Output of a DFT surrogate for real and hypothetical materials:

[ML-r2SCAN meta-GGA] tetragonal GaPtSc2 [P4/mmm]: plasma frequency ωp = 4.70 eV
[ML-r2SCAN meta-GGA] amorphous SiO2/HfO2 with a mixed-oxide dipole layer (75% Ho, 25% Sc) (remark: a learned potential made the glass; this method failed a lab check; the HfO2 is largely crystalline): threshold voltage shift ΔVth = -0.303 V
[ML-r2SCAN meta-GGA] cubic Pt8Zr5Y3 [Pm-3m]: shear modulus of elasticity = 28.1 GPa
[ML-r2SCAN meta-GGA] tetragonal ZnPtTa [I4mm]: plasma frequency ωp = 5.34 eV
[ML-HSE06 hybrid DFT] rhombohedral magnesium titanate [R-3], N on the O site (remark: further charges may be stable): (+/0) defect level above the top of the valence band = 2.00 eV
[ML-r2SCAN+rVV10] monolayer arsenene on Cu(100): unrelaxed separation energy per unit area = 1.23 J/m2
[ML-r2SCAN meta-GGA] monoclinic TiLiO2 [Cm] (remark: without LO-TO splitting): highest phonon wavenumber at q = 0 (without LO–TO splitting) = 612 cm⁻¹
[ML-r2SCAN+rVV10] orthorhombic Al3AgAs2Te2 [Pbcm]: shear modulus of elasticity = 25.0 GPa